ML-r2SCAN+U gives Ba10Fe5WMo4O30 in P-1 an estimated band gap of 0.60 eV.

ML-DFT-PBEsol gives Ba4SI3 in P2/c an estimated band gap of 0.00 eV.

ML-r2SCANh gives Sr7(ZrN2)3F8 in P2_1/m an estimated band gap of 2.49 eV.

ML-DFT (r2SCAN) predicts that La3Au3Ga in C2/m has an estimated band gap of 0.00 eV.